Surrogate-model predictions

Within surrogate r²SCAN+rVV10, monoclinic CuAl(001) grown on perovskite Ti₃AlN(111) is found to have a work of separation of 3.29 J/m².
Within surrogate r²SCAN+rVV10, bct Pa(101) grown on rhombohedral RbDyS₂(0001) (remark: this method failed a lab check: work of separation) is found to have a work of separation of 0.52 J/m².
L12 NbIr₃(100) grown on face-centered cubic Ni(111) was studied in surrogate r²SCAN+rVV10, where its work of separation equals 5.34 J/m².
rock-salt TbN(100) grown on tetragonal AgYTe₂(001) was studied in surrogate r²SCAN+rVV10, where its work of separation equals 0.73 J/m².
Cu(001) bonded to BaWO₄(101) was studied in surrogate r²SCAN+rVV10 (remark: this method failed a lab check: a work of adhesion's change between two substrates), where its work of separation equals 0.57 J/m².
Within surrogate r²SCAN+rVV10, cubic ScNiBi(100) grown on cubic Ge(100) is found to have a work of separation of 1.81 J/m².
Within surrogate r²SCAN+rVV10, cubic MgPd(110) grown on cubic TiC(100) is found to have a work of separation of 1.9 J/m².
Within surrogate r²SCAN+rVV10, tetragonal Zr₂Ni(110) grown on InSe(0001) [P-6m2] (remark: this method failed a lab check: work of separation) is found to have a work of separation of 2.18 J/m².
Within surrogate r²SCAN+rVV10, cubic Cs₂SnCl₆(111) grown on tetragonal BaSe₃(100) is found to have a work of separation of 0.19 J/m².
monoclinic TaSb₂(001) grown on orthorhombic TiGe₂(010) was studied in surrogate r²SCAN+rVV10, where its work of separation equals 2.47 J/m².
Within surrogate r²SCAN+rVV10, orthorhombic InI(010) grown on cubic Ca₃SnO(110) is found to have a work of separation of 0.81 J/m².
Within surrogate r²SCAN+rVV10, cubic Si(100) grown on defect chalcopyrite ZnAl₂Se₄(100) is found to have a work of separation of 1.15 J/m².